Predictions of a model fitted to DFT for possibly hypothetical materials:

## BaPSe3 (R-3)
ML-r²SCAN+rVV10 results
bulk/shear modulus ratio: 2.20

## PaSb (Fm3̄m, cubic)
ML-DFT-r2SCAN results
bulk/shear modulus ratio: 2.07

## CaGe₂ (P6₃mc, hexagonal)
ML-DFT-r2SCAN results
bulk/shear modulus ratio: 1.42

## Ta₅W₄Al (P4/mmm, tetragonal)
ML-DFT-r2SCAN results
bulk/shear modulus ratio: 2.74

## Ca₂IrPt₃Al₄ (P4̄m2, tetragonal)
ML-DFT-r2SCAN results
bulk/shear modulus ratio: 3.05

## Hf₄SeGa (Fmmm, orthorhombic)
ML-DFT-r2SCAN results
bulk/shear modulus ratio: 1.65

## Zr₃Ni₅AgN₂ (Pm3̄m, cubic)
ML-DFT-r2SCAN results
bulk/shear modulus ratio: 2.47

## Sc₈In₈Fe₇Ru (P6̄2m, hexagonal)
ML-DFT-r2SCAN results
bulk/shear modulus ratio: 2.10

## Y₂Ni₄AlGe₃ (P4̄m2, tetragonal)
ML-DFT-r2SCAN results
bulk/shear modulus ratio: 2.34

## Ca₃Pr₃Si₄ (Amm2, orthorhombic)
ML-DFT-r2SCAN results
bulk/shear modulus ratio: 1.40

## Zn₂MnPdO₆ (R3̄, rhombohedral)
ML-r²SCAN+U results
bulk/shear modulus ratio: 2.45

## Ba₃Ag₈Sn₆Pd₆Au₃ (I4̄m2, tetragonal)
ML-DFT-r2SCAN results
bulk/shear modulus ratio: 3.37

## Zr5In3 (I4/mcm)
ML-DFT-r2SCAN results
bulk/shear modulus ratio: 2.07

## Y₄SnCSb (Cmcm, orthorhombic)
ML-DFT-r2SCAN results
bulk/shear modulus ratio: 1.78

## AuSbSe (C2/c, monoclinic)
ML-r²SCAN+rVV10 results
bulk/shear modulus ratio: 1.87

## Ni₃PdPt₄ (I4/mmm, tetragonal)
ML-DFT-r2SCAN results
bulk/shear modulus ratio: 2.58